Formula	Symmetry	Case	Theory	Result
NpPd4Al8	I4/mmm	(110) surface	ML-RPBE	adsorption energy of OH by RPBE -1.02 eV
AlCo3Fe2	Cmmm	(110) facet	ML-RPBE	adsorption energy of H by RPBE -0.49 eV
Rh2AuO4	P2/m	(001) facet	an ML model of the study of adsorption in HSE06+D4 (starting from r²SCAN+rVV10's structures)	adsorption energy of O by HSE06+D4 2.68 eV
SnBeP2	P42cm	(112) facet	an ML model of the study of adsorption in HSE06 (starting from r²SCAN's structures)	adsorption energy of CO by HSE06 -0.74 eV
Nb2RhBa2CsO9	P-3m1	(10-12) facet	ML-RPBE	adsorption energy of H by RPBE -0.70 eV
AgFe2	C2/m	(310) facet	ML-RPBE	adsorption energy of H by RPBE -0.38 eV
Co3Dy2Si5	Ibam	(110) facet	ML-BEEF-vdW, on RPBE's structures	adsorption energy of H by BEEF-vdW -0.45 eV
BiSb (bismuth antimonide)	P63/mmc	(10-10) facet	ML-RPBE	adsorption energy of O by RPBE 1.18 eV